Surrogate-model predictions for real and hypothetical materials:

monolayer SnS2 on Cr(100) / ML-r²SCAN+rVV10 with HSE06 band edges (remark: this method failed a lab check) / φ<sub>Bn</sub> 0.75 eV
Eu4TiMo3O12 (Cmcm) / ML-HSE06 hybrid DFT / estimated bandgap energy 0.00 eV
InP/In<sub>0.0625</sub>Ga<sub>0.9375</sub>Sb heterojunction grown on In<sub>0.875</sub>Al<sub>0.125</sub>As(001) / ML-HSE06 with spin–orbit coupling (remark: this method failed a lab check) / conduction band offset E<sub>c</sub>(In<sub>0.0625</sub>Ga<sub>0.9375</sub>Sb) − E<sub>c</sub>(InP) 0.45 eV
Sn5SbAs4 (Pmm2), (001) surface / ML-r2SCAN meta-GGA / surface energy per unit area 0.38 J/m^2